Wherever a method is named below, the value is a machine-learned estimate of what it would give, not a calculation or measurement. Some random noise has been added.

Result for Ag(001) on baddeleyite-type ZrO2(-111) with Si at a dose of 2.3e14 cm^-2 trapped beneath the film (remark: not checked against measurements), surrogate r2SCAN level, relaxed work of adhesion: 0.6 J/m².
Modelling RuAl(110) on bixbyite-type In2O3(110) with Cr at 0.50 monolayer coverage trapped beneath the film (remark: this method failed a lab check: a work of adhesion's change between two substrates) with surrogate r2SCAN+rVV10, one finds that the separation energy per unit area (after relaxation, impurity kept on the side that minimizes the energy) is about 3.1 J/m2.
Surrogate r2SCAN+rVV10 puts the interfacial work of separation (both surfaces relaxed, impurity retained by the one that binds it more strongly) for MgAl2O4(001) (spinel structure) coated with Ta(110), with 1.2e15 atoms/cm² of H at the boundary (remark: this method failed a lab check: a work of adhesion's change between two substrates) at 0.59 J/m2.
Property: relaxed work of separation; system: an overlayer of Ag(111) on rutile-type OsO2(101) with 10.2 atoms of F per square nanometre at the buried interface (remark: not checked against measurements); surrogate r2SCAN value: 1.78 J/m².
What does surrogate r2SCAN+rVV10 give for the interfacial work of separation of Ag(001) bonded to CuAl2-type Ta2B(101) with a sheet density of 9.2e14 O atoms per cm² in between (remark: this method has passed no lab check, and failed one on pairs that react)? 1.09 J/m2.
System: RuAl(110) in contact with ZrO2(111) (baddeleyite structure) across an interface containing 10.1 atoms of Mg per square nanometre (remark: not checked against measurements); functional: surrogate r2SCAN; relaxed separation work: 1.31 J/m².
The work of separation (relaxed separated slabs minus the joined interface, per unit area, with the impurity on its preferred side) obtained with surrogate r2SCAN+rVV10 for an overlayer of Sn(100) on zircon-type ZrSiO4(101) with 11.3 F atoms per square nanometre at the buried interface (remark: this method failed a lab check: a work of adhesion's change between two substrates) is about 2.06 J/m2.
Surrogate r2SCAN+rVV10 work of separation for an interface holding 0.50 ML of B between CuAu(101) and WO3(001) (monoclinic tungsten trioxide structure) (remark: this method failed a lab check: a work of adhesion's change between two substrates): 1.18 J/m2.
Surrogate r2SCAN+rVV10 predicts the relaxed work of separation (cost per unit area of detaching the film, with the impurity on the more favourable face) for the TiN(001)/baddeleyite-type ZrO2(-111) stack with 1.1e15 atoms/cm² of O between the layers (remark: this method failed a lab check: a work of adhesion's change between two substrates) to be 0.13 J/m2.
In the case of the Os(0001)/Co2Si-type Ni2Si(210) boundary decorated with 1.1e15 O atoms per square centimetre (remark: not checked against measurements), the relaxed work of adhesion from surrogate r2SCAN is 1.0 J/m2.
We consider YVO4(100) (zircon structure) coated with Bi(0001), with B at an areal density of 4.5 nm^-2 at the boundary (remark: not checked against measurements), for which the surrogate r2SCAN work of separation (relaxed separated slabs minus the joined interface, per unit area, with the impurity on its preferred side) is 0.04 J/m2.
